Machine-learning estimates, not calculations

CoAl₂O₄(100)/BaCu₂O₂(001) junction | ML-r2SCAN+rVV10 | interface separation energy 2.39 J/m^2
InGaAs₂(001) [zincblende (100)]/V₂Se₉(110) junction | ML-r2SCAN+rVV10 | interface separation energy 0.67 J/m^2
Co₂MnSn(100)/PrMg₂(110) junction | ML-r2SCAN+rVV10 | interface separation energy 3.13 J/m^2
TiRe(111)/TiH₂(112) junction | ML-r2SCAN+rVV10 | interface separation energy 4.09 J/m^2
interface between Tl(0001) and Si-ended CoSi(111) | ML-r2SCAN+rVV10 (remark: this method has passed no lab check, and failed one on pairs that react) | work of interfacial separation per unit area 1.75 J/m^2
Ni₂In₃(101̄0)/Cu₃Au(111) junction | ML-r2SCAN+rVV10 | interface separation energy 2.61 J/m^2
Zr₅Ge₃(101̄0)/BaWO₄(001) junction | ML-r2SCAN+rVV10 (remark: this method failed a lab check: work of separation) | interface separation energy 1.39 J/m^2
CdF₂(111)/ThO₂(111) junction | ML-r2SCAN+rVV10 | interface separation energy 1.94 J/m^2
BeAl₂O₄(101)/LuPO₄(110) junction | ML-r2SCAN+rVV10 | interface separation energy 1.52 J/m^2
Pm-3m SmRh(110) on P63/mmc Cr2AlC(0001) | ML-r2SCAN+rVV10 | interface separation energy 3.76 J/m^2
Fd-3m HfW2(111) on I4/mcm Pt3Ge(101) | ML-r2SCAN+rVV10 | interface separation energy 5.66 J/m^2
TiGe₂(111)/NaErS₂(101̄4) junction | ML-r2SCAN+rVV10 (remark: this method failed a lab check: work of separation) | interface separation energy 0.46 J/m^2
P63/mmc Ti2GaN(0001) on I4/mmm K2MgH4(001) | ML-r2SCAN+rVV10 (remark: this method failed a lab check: work of separation) | interface separation energy 0.46 J/m^2
Pt₃Ge₂(101)/SrWO₄(112) junction | ML-r2SCAN+rVV10 (remark: this method failed a lab check: work of separation) | interface separation energy 0.63 J/m^2
interface between Cr(110) and PtSi(210) | ML-r2SCAN+rVV10 (remark: this method has passed no lab check, and failed one on pairs that react) | work of interfacial separation per unit area 3.27 J/m^2
Pt₅Se₄(001)/CsPbF₃(100) junction | ML-r2SCAN+rVV10 (remark: this method failed a lab check: work of separation) | interface separation energy 0.43 J/m^2